# Values estimated by a neural network for known or invented materials

Task: estimate the ML-r2SCAN with hybrid band edges, after melting in r2SCAN result for a Si0.3Zr0.7O2 gate dielectric on Si (remark: this method failed a lab check).
Answer: conduction band offset (barrier for electrons) 1.43 eV

Q: What does ML-r2SCAN give for non-crystalline SiO2–Y2O3–CaO (66.7 mol% SiO2, 14.9 mol% Y2O3, 18.4 mol% CaO) (remark: a learned potential made the glass)?
A: The static dielectric constant is 8.8.

Task: estimate the ML-r2SCAN result for CaV2O6(112) surface [I4mm].
Answer: γ_surf 0.44 J/m2

Task: estimate the ML-r2SCAN+U result for K2VF6(111) surface [C2/m].
Answer: VBM depth below vacuum 6.05 eV

Task: estimate the ML-r2SCAN result for Nb6GaBi [P4/mmm].
Answer: unscreened plasma frequency 3.58 eV

Task: estimate the ML-r2SCAN+rVV10 result for monolayer WSe2 on Ru(11-20).
Answer: work of separation without relaxation 1.42 J/m2

Q: What does ML-r2SCAN and HSE06 give for Gd2MoO6 [P212121]?
A: The ε_inf is 4.35.

Task: estimate the ML-r2SCAN+rVV10 with HSE06 band edges result for the Fm-3m Al(110)/P31c Ge3N4(10-10) interface (remark: this method failed a lab check).
Answer: electron injection barrier 1.39 eV

Q: What does ML-r2SCAN give for ScFe4Sb12 [Im-3]?
A: The average linear thermal expansion coefficient at 300 K is 12.5 ppm/°C.

Task: estimate the ML-r2SCAN result for YN [P63mc].
Answer: electronic part of the relative permittivity at the r²SCAN level 5.75

Q: What does ML-r2SCAN give for Ca2Si2GeRu [P31m]?
A: The unscreened plasma frequency is 3.90 eV.

Q: What does ML-r2SCAN+rVV10 give for WMo2Te4Se2(11-20) surface [P-6m2] (from the bulk band edges)?
A: The VBM depth below vacuum is 4.93 eV.

Task: estimate the ML-HSE06 result for S_{Ge} in Tl2GeS3 [P-1] (remark: further charges may be stable).
Answer: E(1−/0) - E_VBM 1.22 eV

Task: estimate the ML-r2SCAN with HSE06 band edges result for VB on Si(110), with Cl segregation (remark: this method failed a lab check).
Answer: electron injection barrier 0.42 eV

Q: What does ML-r2SCAN give for V2MoSi2 [C2/m]?
A: The predicted energy band gap is 0.00 eV.

Q: What does ML-HSE06 give for Mg5Sc2O10 [C2221]?
A: The predicted energy band gap is 4.87 eV.

Q: What does ML-r2SCAN give for BaCa3Cd12O16 [P2]?
A: The electronic part of the relative permittivity at the r²SCAN level is 5.14.

Task: estimate the ML-r2SCAN result for Ca15PoS14(110) surface [Immm].
Answer: VBM depth below vacuum 4.10 eV

Task: estimate the ML-r2SCAN+U result for BaPbCr2O5 [P-1].
Answer: hole effective mass 6.9 mₑ

Q: What does ML-r2SCAN give for KFeO2(010) surface [Pbca]?
A: The γ_surf is 0.81 J/m2.

Task: estimate the ML-r2SCAN result for amorphous Al52As26Y22 oxide (remark: a learned potential made the glass).
Answer: energy of formation -2.97 eV per atom

Q: What does ML-r2SCAN give for a dilute Sn impurity in fcc Rh?
A: The solution energy E_sol (elemental solute reference) is -0.70 eV.

Task: estimate the ML-r2SCAN+rVV10 result for Hf3AlGa10Ge6 [P63/mmc].
Answer: formation energy from the elements -0.17 eV per atom

Task: estimate the ML-r2SCAN with HSE06 band edges result for v_{O} in Sr2MgGe2O7 [P-421m] (in the growth that favours it most) (remark: further charges may be stable).
Answer: formation energy (EF = Eg/2) 0.62 eV